Estimated by a model fitted to DFT

GaAs(100)/CaF2(110)
functional: ML-estimated r²SCAN+rVV10
interface separation energy: 0.63 J m⁻²

BaNb7O9(001)/Au(110)
functional: ML-estimated r²SCAN+rVV10
interface separation energy: 1.39 J m⁻²

K(110) coating on WO2(100)
functional: ML-estimated r²SCAN+rVV10
remark: this method has passed no lab check, and failed one on pairs that react
work of interfacial separation per unit area: 0.83 J m⁻²

MgPd(111)/LaMg3(111)
functional: ML-estimated r²SCAN+rVV10
interface separation energy: 2.82 J m⁻²

C2221 Y3TaO7(100) on I-43d Sc4C3(110)
functional: ML-estimated r²SCAN+rVV10
interface separation energy: 2.81 J m⁻²

I4/mmm MoSi2(001) on Fm-3m Al(110)
functional: ML-estimated r²SCAN+rVV10
interface separation energy: 2.41 J m⁻²

MoGe2(001)/ZrIr3(110)
functional: ML-estimated r²SCAN+rVV10
interface separation energy: 4.66 J m⁻²

WC(10-10)/CsAgO(110)
functional: ML-estimated r²SCAN+rVV10
remark: this method failed a lab check: work of separation
interface separation energy: 0.71 J m⁻²

Fm-3m Ir(111) on Ibam SiS2(110)
functional: ML-estimated r²SCAN+rVV10
remark: this method failed a lab check: work of separation
interface separation energy: 0.82 J m⁻²

V(100)/RbSmS2(10-14)
functional: ML-estimated r²SCAN+rVV10
remark: this method failed a lab check: work of separation
interface separation energy: 1.69 J m⁻²

Cu(111) coating on NbN(001)
functional: ML-estimated r²SCAN+rVV10
remark: this method has passed no lab check, and failed one on pairs that react
work of interfacial separation per unit area: 2.11 J m⁻²

Al3Sc(111) coating on ZnF2(110)
functional: ML-estimated r²SCAN+rVV10
remark: this method failed a lab check: a work of adhesion's change between two substrates
work of interfacial separation per unit area: 0.97 J m⁻²

PdS2(001)/ZnGeAs2(100)
functional: ML-estimated r²SCAN+rVV10
interface separation energy: 0.38 J m⁻²

Pm-3m ScPd3(111) on P-6m2 WN(10-10)
functional: ML-estimated r²SCAN+rVV10
interface separation energy: 2.19 J m⁻²

Fm-3m CoSi2(111) on Pnma PbCl2(100)
functional: ML-estimated r²SCAN+rVV10
remark: this method failed a lab check: work of separation
interface separation energy: 0.47 J m⁻²

YZn(110)/MgGeAs2(110)
functional: ML-estimated r²SCAN+rVV10
remark: this method failed a lab check: work of separation
interface separation energy: 1.98 J m⁻²

Ho(0001)/tetragonal ZrO2(101)
functional: ML-estimated r²SCAN+rVV10
remark: this method failed a lab check: work of separation
interface separation energy: 2.23 J m⁻²

I4/mmm ZrAl3(101) on I-42d CuGaSe2(101)
functional: ML-estimated r²SCAN+rVV10
remark: this method failed a lab check: work of separation
interface separation energy: 1.65 J m⁻²

PdF4(010)/BaSb2O6(11-20)
functional: ML-estimated r²SCAN+rVV10
interface separation energy: 1.53 J m⁻²

Pt2Si(100)/ScAlO3(100)
functional: ML-estimated r²SCAN+rVV10
remark: this method failed a lab check: work of separation
interface separation energy: 1.23 J m⁻²

TaSb2(001)/Cs2PbCl6(110)
functional: ML-estimated r²SCAN+rVV10
remark: this method failed a lab check: work of separation
interface separation energy: 1.9 J m⁻²

Y4C5(010)/Zr5Te6(11-20)
functional: ML-estimated r²SCAN+rVV10
interface separation energy: 2.68 J m⁻²

K2PtCl4(100)/RbHoS2(0001)
functional: ML-estimated r²SCAN+rVV10
interface separation energy: 0.76 J m⁻²

I41/a CaMoO4(101) on Fm-3m Li3Sb(100)
functional: ML-estimated r²SCAN+rVV10
interface separation energy: 1.39 J m⁻²

Cr5B3(001)/InPO4(011)
functional: ML-estimated r²SCAN+rVV10
remark: this method failed a lab check: work of separation
interface separation energy: 2.72 J m⁻²

Ti2GaC(10-10)/ZnF2(110)
functional: ML-estimated r²SCAN+rVV10
remark: this method failed a lab check: work of separation
interface separation energy: 1.37 J m⁻²

tetragonal YSi2(001)/ThRh3(110)
functional: ML-estimated r²SCAN+rVV10
interface separation energy: 4.8 J m⁻²

AlB2-type YSi2(10-11)/TaIr3(100)
functional: ML-estimated r²SCAN+rVV10
interface separation energy: 4.8 J m⁻²

ThIr5(0001)/Ni3N(0001)
functional: ML-estimated r²SCAN+rVV10
interface separation energy: 5.01 J m⁻²

Fm-3m HfB12(111) on Fd-3m YRh2(111)
functional: ML-estimated r²SCAN+rVV10
interface separation energy: 5.56 J m⁻²

V8N(110)/Ir(100)
functional: ML-estimated r²SCAN+rVV10
interface separation energy: 6.2 J m⁻²

P63/mmc Zr(10-10) on Pm-3m TiIr3(100)
functional: ML-estimated r²SCAN+rVV10
interface separation energy: 5.95 J m⁻²